{"formula": "In0.75Ga0.25As/In0.3125Al0.6875P, pseudomorphic on In0.5625Ga0.4375As(001)", "xc": "ML-HSE06 + SOC", "remark": "this method failed a lab check", "valence band offset (In0.75Ga0.25As relative to In0.3125Al0.6875P) [eV]": 0.6}
{"formula": "Al0.1875Ga0.8125P0.6875Sb0.3125/Si, pseudomorphic on Ge(110)", "xc": "ML-HSE06 + SOC", "remark": "this method failed a lab check", "valence band offset (Al0.1875Ga0.8125P0.6875Sb0.3125 relative to Si) [eV]": 0.1}
{"formula": "In0.4375Ga0.5625As/CdS0.75Te0.25 on InP(001)", "xc": "ML-HSE06 + SOC", "remark": "this method failed a lab check", "valence band offset (In0.4375Ga0.5625As relative to CdS0.75Te0.25) [eV]": 0.6}
{"formula": "In0.9375Ga0.0625As0.875Sb0.125/AlAs0.1875Sb0.8125 on InAs(110)", "xc": "ML-HSE06 + SOC", "remark": "this method failed a lab check", "valence band offset (In0.9375Ga0.0625As0.875Sb0.125 relative to AlAs0.1875Sb0.8125) [eV]": 0.0}
{"formula": "Al0.8125Ga0.1875As/In0.625Al0.375P, pseudomorphic on GaAs(001)", "xc": "ML-HSE06 + SOC", "remark": "this method failed a lab check", "valence band offset (Al0.8125Ga0.1875As relative to In0.625Al0.375P) [eV]": 0.2}
{"formula": "InP0.4375Sb0.5625/Hg0.5625Zn0.25Mg0.1875S, pseudomorphic on InP(110)", "xc": "ML-HSE06 + SOC", "remark": "this method failed a lab check", "valence band offset (InP0.4375Sb0.5625 relative to Hg0.5625Zn0.25Mg0.1875S) [eV]": 1.6}
{"formula": "MgS/Cd0.1875Mg0.8125S0.5625Se0.4375, pseudomorphic on InAs(001)", "xc": "ML-HSE06 + SOC", "remark": "this method failed a lab check", "valence band offset (MgS relative to Cd0.1875Mg0.8125S0.5625Se0.4375) [eV]": -0.5}
{"formula": "Al0.125Ga0.875N/In0.1875Al0.8125N, pseudomorphic on Al0.0625Ga0.9375N(0001)", "xc": "ML-HSE06 + SOC", "remark": "this method failed a lab check", "valence band offset (Al0.125Ga0.875N relative to In0.1875Al0.8125N) [eV]": 0.2}
{"formula": "In0.9375Al0.0625As0.875Sb0.125/InP, pseudomorphic on InP(001)", "xc": "ML-HSE06 + SOC", "remark": "this method failed a lab check", "valence band offset (In0.9375Al0.0625As0.875Sb0.125 relative to InP) [eV]": 0.7}
{"formula": "GaAs0.5Sb0.5/In0.625Al0.3125Ga0.0625As, pseudomorphic on GaAs(001)", "xc": "ML-HSE06 + SOC", "remark": "this method failed a lab check", "valence band offset (GaAs0.5Sb0.5 relative to In0.625Al0.3125Ga0.0625As) [eV]": 0.6}
{"formula": "GaAs0.25Sb0.75/Al0.8125Ga0.1875As0.75Sb0.25, pseudomorphic on InP(110)", "xc": "ML-HSE06 + SOC", "remark": "this method failed a lab check", "valence band offset (GaAs0.25Sb0.75 relative to Al0.8125Ga0.1875As0.75Sb0.25) [eV]": 0.8}
{"formula": "In0.75Al0.25P0.9375Sb0.0625/InP, pseudomorphic on Si0.5Ge0.5(110)", "xc": "ML-HSE06 + SOC", "remark": "this method failed a lab check", "valence band offset (In0.75Al0.25P0.9375Sb0.0625 relative to InP) [eV]": 0.0}
{"formula": "GaP0.375Sb0.625/Zn0.375Cd0.625S on CdS0.8125Te0.1875(001)", "xc": "ML-HSE06 + SOC", "remark": "this method failed a lab check", "valence band offset (GaP0.375Sb0.625 relative to Zn0.375Cd0.625S) [eV]": 1.6}
{"formula": "In0.875Al0.125As/AlSb, pseudomorphic on InP(001)", "xc": "ML-HSE06 + SOC", "remark": "this method failed a lab check", "valence band offset (In0.875Al0.125As relative to AlSb) [eV]": -0.4}
{"formula": "Al0.125Ga0.875N/In0.25Al0.125Ga0.625N, pseudomorphic on GaN(0001)", "xc": "ML-HSE06 + SOC", "remark": "this method failed a lab check", "valence band offset (Al0.125Ga0.875N relative to In0.25Al0.125Ga0.625N) [eV]": -0.3}
{"formula": "MgS0.875Te0.125/GaP, pseudomorphic on GaAs0.125P0.875(001)", "xc": "ML-HSE06 + SOC", "remark": "this method failed a lab check", "valence band offset (MgS0.875Te0.125 relative to GaP) [eV]": -0.9}